Surrogate-model predictions

When Pm-3m Ti3InN(100) on Cmcm ZrGe2(010) is calculated with estimated r2SCAN+rVV10, the W_sep is 3.3 J m-2.
We ran estimated r2SCAN+rVV10 on rock-salt TbAs(100) on an orthorhombic KAuO2(010) substrate (remark: this method failed a lab check: work of separation) and found that its W_sep is 0.3 J m-2.
When tetragonal CuAl2(110) on an orthorhombic Ag2BaSnSe4(010) substrate is calculated with estimated r2SCAN+rVV10 (remark: this method failed a lab check: work of separation), the W_sep is 1 J m-2.
When tetragonal BaTiO3(100) on a cubic RbGeI3(100) substrate is calculated with estimated r2SCAN+rVV10, the W_sep is 0.7 J m-2.
We ran estimated r2SCAN+rVV10 on AlB2-type YSi2(11-20) on a tetragonal NbAs(103) substrate and found that its W_sep is 1.6 J m-2.
When P6/mmm TiB2(0001) on R-3m TlSbTe2(11-20) is calculated with estimated r2SCAN+rVV10 (remark: this method failed a lab check: work of separation), the W_sep is 2.6 J m-2.
We ran estimated r2SCAN+rVV10 on tetragonal WSi2(110) on a monoclinic Ir4Si5(001) substrate and found that its W_sep is 3.5 J m-2.
When rutile IrO2(100) on a L12 VIr3(110) substrate is calculated with estimated r2SCAN+rVV10, the W_sep is 3.9 J m-2.
When CsCl-type NdCd(100) on a Heusler Co2FeSi(100) substrate is calculated with estimated r2SCAN+rVV10, the W_sep is 3.9 J m-2.
We ran estimated r2SCAN+rVV10 on orthorhombic NiSi(001) on a rhombohedral GaF3(01-12) substrate (remark: this method failed a lab check: work of separation) and found that its W_sep is 1.1 J m-2.
We ran estimated r2SCAN+rVV10 on P63/mmc Cr2AlC(0001) on I4/mmm Sr4P2O(001) (remark: this method failed a lab check: work of separation) and found that its W_sep is 1.6 J m-2.
When chalcopyrite AgAlTe2(101) on a rhombohedral InF3(01-12) substrate is calculated with estimated r2SCAN+rVV10, the W_sep is 1.1 J m-2.
We ran estimated r2SCAN+rVV10 on tetragonal Ba2Nb5O9(001) on a cubic CoAl(110) substrate and found that its W_sep is 2 J m-2.
When hexagonal V2AlC(0001) on a tetragonal Ta5Si3(101) substrate is calculated with estimated r2SCAN+rVV10, the W_sep is 5.2 J m-2.
We ran estimated r2SCAN+rVV10 on PbFCl-type LaSF(001) on a rock-salt LiF(100) substrate and found that its W_sep is 0.2 J m-2.
When I4/mcm Ta2B(101) on I4/mmm Y2BiO2(103) is calculated with estimated r2SCAN+rVV10, the W_sep is 2.4 J m-2.
When Au(001) in contact with ZrO2(001) (tetragonal zirconia structure) is calculated with estimated r2SCAN+rVV10 (remark: this method failed a lab check: a work of adhesion's change between two substrates), the W_sep is 0.6 J m-2.
We ran estimated r2SCAN+rVV10 on Cmcm ZrSi2(001) on Pnma LaGaO3(001) (remark: this method failed a lab check: work of separation) and found that its W_sep is 1.4 J m-2.
We ran estimated r2SCAN+rVV10 on hexagonal Hf(10-10) on a D022 NbGa3(001) substrate and found that its W_sep is 3.8 J m-2.
We ran estimated r2SCAN+rVV10 on hexagonal Re(0001) on an orthorhombic V6Si5(010) substrate and found that its W_sep is 4.8 J m-2.
We ran estimated r2SCAN+rVV10 on MAX-phase V2GaC(0001) on an orthorhombic Ti9Se2(010) substrate and found that its W_sep is 3.7 J m-2.
When cubic LaMg2(111) on a β-Zr2N2S(0001) substrate is calculated with estimated r2SCAN+rVV10 (remark: this method failed a lab check: work of separation), the W_sep is 2.2 J m-2.
We ran estimated r2SCAN+rVV10 on fcc Rh(100) on a trigonal MgO2H2(0001) substrate (remark: this method failed a lab check: work of separation) and found that its W_sep is 0.6 J m-2.
When L12 Ni3Si(100) on a cubic ThN(100) substrate is calculated with estimated r2SCAN+rVV10, the W_sep is 3.4 J m-2.